Properties predicted by machine learning for real and hypothetical materials (not first-principles results):

Q: What does ML-r2SCAN+rVV10 give for the Ti-terminated Ti2AlN (0001)/Cu (001) interface (remark: this method failed a lab check)?
A: The work of interfacial separation per unit area is 4.44 J m-2.

Q: What does ML-r2SCAN+rVV10 give for Ir(001) on Y2Si2O7(111) (thortveitite structure) (remark: this method failed a lab check)?
A: The work of interfacial separation per unit area is 1.29 J m-2.

Task: estimate the ML-r2SCAN+rVV10 result for the V-terminated VB2 (0001)/Bi (0001) interface (remark: this method failed a lab check).
Answer: work of interfacial separation per unit area 1.91 J m-2

Q: What does ML-r2SCAN+rVV10 give for the Al-terminated Ti2AlC (0001)/Al (111) interface (remark: this method failed a lab check)?
A: The work of interfacial separation per unit area is 2.10 J m-2.